ML estimates for real and hypothetical materials (not first-principles results)

Task: estimate the ML-r²SCAN result for ScIn2 (space group Fd-3m).
Answer: cv at 298 K 0.26 J/(g K)

Q: What does ML-r²SCAN give for BiRhSe (space group P213)?
A: The cv at 298 K is 0.18 J/(g K).

Q: What does ML-r²SCAN+U give for RaMnO3 (space group C2/m)?
A: The cv at 298 K is 0.30 J/(g K).

Task: estimate the ML-r²SCAN result for Sc2Al4Ag2IF19 (space group Cmmm).
Answer: cv at 298 K 0.63 J/(g K)

Q: What does ML-r²SCAN+rVV10 give for Na4CdAs2 (space group R-3m)?
A: The cv at 298 K is 0.47 J/(g K).

Task: estimate the ML-r²SCAN result for Zn9Cd3Cu2Sb2O19 (space group P-1).
Answer: cv at 298 K 0.43 J/(g K)

Task: estimate the ML-r²SCAN result for In3B6Ru5 (space group P-3m1).
Answer: cv at 298 K 0.30 J/(g K)

Task: estimate the ML-r²SCAN result for BaTi2O5 (space group P-3m1).
Answer: cv at 298 K 0.50 J/(g K)

Q: What does ML-r²SCAN give for PtGaSb (space group Pbca)?
A: The cv at 298 K is 0.19 J/(g K).

Q: What does ML-r²SCAN+rVV10 give for Na2PdTeS (space group Cm)?
A: The cv at 298 K is 0.37 J/(g K).

Q: What does ML-r²SCAN give for LaNiAsO6 (space group P6322)?
A: The cv at 298 K is 0.43 J/(g K).

Q: What does ML-r²SCAN give for PrGa2Ir2 (space group I4/mmm)?
A: The cv at 298 K is 0.18 J/(g K).

Q: What does ML-r²SCAN give for Mg2Hf3O8 (space group C2/m)?
A: The cv at 298 K is 0.35 J/(g K).

Task: estimate the ML-r²SCAN+rVV10 result for Li4Mg2As4P (space group P21/c).
Answer: cv at 298 K 0.60 J/(g K)

Q: What does ML-r²SCAN+rVV10 give for Ba2OSe (space group Pmn21)?
A: The cv at 298 K is 0.26 J/(g K).

Q: What does ML-r²SCAN give for Ag6Mg(SeO4)4 (space group P21/c)?
A: The cv at 298 K is 0.43 J/(g K).

Q: What does ML-r²SCAN give for Sr3CuPdO6 (space group C2/c)?
A: The cv at 298 K is 0.43 J/(g K).

Task: estimate the ML-r²SCAN+rVV10 result for CH4KN3 (space group P21/c).
Answer: cv at 298 K 1.1 J/(g K)

Q: What does ML-r²SCAN+rVV10 give for Rb2PdF6 (space group Fm-3m)?
A: The cv at 298 K is 0.49 J/(g K).

Task: estimate the ML-r²SCAN+rVV10 result for MgMn3Cd13P15S2 (space group P-1).
Answer: cv at 298 K 0.35 J/(g K)

Task: estimate the ML-r²SCAN result for KCr5S8 (space group C2/m).
Answer: cv at 298 K 0.55 J/(g K)

Task: estimate the ML-r²SCAN result for SrZrSi4O11 (space group Cmc21).
Answer: cv at 298 K 0.59 J/(g K)

Task: estimate the ML-r²SCAN+rVV10 result for Cu3TaTe3Se (space group R3m).
Answer: cv at 298 K 0.23 J/(g K)

Task: estimate the ML-r²SCAN result for CdOsP (space group P-62m).
Answer: cv at 298 K 0.20 J/(g K)

Task: estimate the ML-r²SCAN result for CaIr2As2 (space group P3221).
Answer: cv at 298 K 0.20 J/(g K)

Q: What does ML-r²SCAN give for LaRhSb (space group I41md)?
A: The cv at 298 K is 0.20 J/(g K).

Task: estimate the ML-r²SCAN result for Co3Ga4 (space group C2/m).
Answer: cv at 298 K 0.36 J/(g K)

Q: What does ML-r²SCAN+rVV10 give for AgSeF5 (space group Pnma)?
A: The cv at 298 K is 0.53 J/(g K).

Task: estimate the ML-r²SCAN+rVV10 result for AlInBiSe4 (space group P213).
Answer: cv at 298 K 0.25 J/(g K)

Q: What does ML-r²SCAN give for P2S5 (space group Pmmn)?
A: The cv at 298 K is 0.66 J/(g K).

Task: estimate the ML-r²SCAN result for SrHgCu2F8 (space group I-4).
Answer: cv at 298 K 0.46 J/(g K)

Q: What does ML-r²SCAN+U+rVV10 give for Tl5Br4Cl6 (space group C2/m)?
A: The cv at 298 K is 0.23 J/(g K).